Estimates from a network trained on simulations for possibly hypothetical materials (not calculations)

1. Sc$_{3}$Rh$_{4}$In$_{4}$ (Immm, No. 71): ML-r²SCAN absorptive part ε$_{2}$ of the complex permittivity for 633 nm light 20.1
2. MnHf2Rh4P (P-3m1): ML-r²SCAN absorptive part ε$_{2}$ of the complex permittivity for 633 nm light 19.3
3. MgHfNiCu (F-43m): ML-r²SCAN absorptive part ε$_{2}$ of the complex permittivity for 633 nm light 10.4
4. LaSc4Ta6PtRh5 (P4/mmm): ML-r²SCAN absorptive part ε$_{2}$ of the complex permittivity for 633 nm light 21.2